At the ML-GW (G0W0@HSE06) level, Ra3Si3Mo2W4O27 (#4) shows an estimated energy gap of 5.6 eV.

At the ML-HSEsol level, Ca5Sr2O5(O2)2 (I4/mmm) shows an estimated energy gap of 4.3 eV.

At the ML-DD-RSH-CAM with spin-orbit coupling level, Hg2BeTe3 (Cmc21) shows an estimated energy gap of 1.2 eV.

According to ML-r2SCAN, a (001) slab of Hf2TaN3 (#139) has an E_surf of 1.4 J m-2.

At the ML-r2SCAN level, Rh4PdAl5 (#123) shows an ωp of 4.6 eV.

At the ML-r²SCAN+rVV10 level, Ba2Tb2Si3Ag2Te6S5 (#1) shows a hole effective mass of 0.9 m₀.

According to ML-PBE0, Am2HfMgBr10 (#2) has a static dielectric constant ε0 of 8.

According to ML-r²SCAN+rVV10 with HSE06 band edges, Ba2TiO4 (10-1) deposited on Ba3V2O8 (01-12), coincidence cell 2 has a valence band lineup (Ba2TiO4 measured from Ba3V2O8) of 0.5 eV.

According to ML-r²SCAN+rVV10 with HSE06 band edges, an Al (111) coating on BaWO4 (001) has an n-SBH of 1.4 eV.

According to ML-r²SCAN+rVV10, BaSn4Te5 (R-3m) (temperature: 300) has an average LTC at room temperature excluding isotope scattering, from r2SCAN Boltzmann transport calculations of 0.8 W/(m K).

According to ML-RPBE, the (21-34) surface of Co3AuBi2Sb6 (R-3) has an OH adsorption energy (RPBE) of 0.2 eV.

According to ML-r²SCAN+rVV10, P63/mmc Ti2GaC(0001) on Fm-3m K2Te(111) (remark: this method failed a lab check) has an interface separation energy of 0.8 J m-2.

According to ML-r2SCAN, C12H26N6O8 (#2) (temperature: 300) has an average LTC at room temperature excluding isotope scattering, from r2SCAN Boltzmann transport calculations of 1.7 W/(m K).

According to ML-r²SCAN on a learned potential's paths, migration of the As vacancy in K2AgGaAs2 (#72) (path: the easiest) has an activation energy for migration of 1.0 eV.

According to ML-r²SCAN+rVV10, a (101) slab of Tl2MgSnSe4 (#121) has an ionisation energy of 5.1 eV.

According to ML-r2SCAN, a film of crystalline V3MoN4 on a-HfSiO4 (remark: a learned potential made the glass) has an unrelaxed work of separation of 1.0 J m-2.

According to ML-HSE06 + spin-orbit coupling, the Ga0.375In0.625As/Ga0.75Al0.25As interface, (001) orientation, at the in-plane lattice constant of InP (remark: this method failed a lab check) has a conduction band lineup (Al0.25Ga0.75As measured from In0.625Ga0.375As) of 0.5 eV.

According to ML-r2SCAN, Y5Rh2Pt2 (#64) has an estimated energy gap of 0.0 eV.

According to ML-r2SCAN, BaAuIn2Al (#107) has an estimated energy gap of 0.0 eV.

At the ML-r²SCAN+rVV10 level, BL TaS3 (remark: this method failed a lab check) shows a separation work of 0.34 J m-2.

At the ML-r2SCAN level, Sc2SO6 (#150) (remark: without LO-TO splitting) shows a highest Γ-point phonon frequency of 966 cm^-1.

At the ML-r²SCAN+rVV10 level, As-Te-Sn glass (37 at.% Te and 14 at.% Sn, balance As) (remark: a learned potential made the glass) shows an energy of formation from the elements of 0.1 eV/atom.

At the ML-HSE06 level, NbN2O2F4 (#12) shows an estimated energy gap of 2.8 eV.

According to ML-r²SCAN+U+rVV10 and HSE06, CH2CuO3 (#148) has an electronic part of the relative permittivity (εel) of 2.6.